Predictions of a model fitted to DFT for possibly hypothetical materials (not first-principles results).

Sc₃Se₂ (R3̄c) was studied in ML-DFT-r2SCAN (remark: probably metallic, and in good metals electrons carry most of the heat), where its minimum lattice thermal conductivity equals 0.75 W/(m K).